Machine-learning estimates, not calculations

| Formula | System | Theory | Remark | Result |
|---|---|---|---|---|
| zinc-blende CdTe | Ge_Cd substitution beside substitutional Ba on the Cd sublattice | ML-estimated HSE06 | shallow levels aren't counted | transition level for +2/0 relative to the VBM 0.84 eV |
| α-Al2O3 | Al interstitial next to an extra, interstitial C atom | ML-predicted HSE06 | shallow levels aren't counted | transition level above valence band (+7/+5) 1.35 eV |